Machine-learning estimates, not calculations

We ran ML-estimated r2SCAN+rVV10 on cubic ZnAl₂O₄(100)/cubic CoCr₂O₄(100) and found that its W_sep is 5.4 J m-2.
We ran ML-estimated r2SCAN+rVV10 on tetragonal Si₃Ge(110) [diamond structure (100)]/cubic Ba₂MgWO₆(100) and found that its W_sep is 1.9 J m-2.
We ran ML-estimated r2SCAN+rVV10 on cubic CoGa(110)/tetragonal BiOBr(001) (remark: this method failed a lab check: work of separation) and found that its W_sep is 0.3 J m-2.
We ran ML-estimated r2SCAN+rVV10 on tetragonal Ag₂BaGeS₄(110)/orthorhombic CsCuO(110) and found that its W_sep is 0.5 J m-2.